Within ML-r2SCAN+rVV10 with HSE06 band edges, F-43m VFeSb(110)/Cmcm TlCl(001), coincidence cell 2 is found to have a VBO (VFeSb relative to TlCl) of 1.71 eV. Within ML-r2SCAN+rVV10 with HSE06 band edges, Cmcm BaZnOS(001)/Fm-3m Xe(100) is found to have a VBO (BaZnOS relative to Xe) of 3.46 eV. F-43m NbRuSb(110)/P4$_2$/mnm MnO$_2$(100) was studied in ML-r2SCAN+rVV10 with HSE06 band edges, where its VBO (NbRuSb relative to MnO$_2$) equals 1.21 eV. Within ML-r2SCAN+rVV10 with HSE06 band edges, Pnma MoO$_3$(100)/F-43m CdS(110) is found to have a VBO (MoO$_3$ relative to CdS) of -2.42 eV.